# Neural-network predictions for real and hypothetical materials

Compound, Space group, Method, Static relative permittivity
triclinic Cd2 Hf3 O6 Pb1 Se3, "P-1, No. 2", ML-HSE06, 30.7
rhombohedral Cd1 Ge1 Ni1 Rb3 Se5, "R3m, No. 160", ML-r2SCAN and r2SCAN+rVV10, 9.2
monoclinic K2 Mo1 O2 Se2, "C2/c, No. 15", ML-r2SCAN and r2SCAN+rVV10, 6.8
Bi2Al8O15, C2/c, ML-r2SCAN, 16.8